RuIr6Zn (R3c, #161) by ML-r2SCAN => compression modulus 331 GPa
Ti3Pt2Au2C2(0001) (R-3m, #166) by ML-r2SCAN => γ_surf 0.90 J m⁻²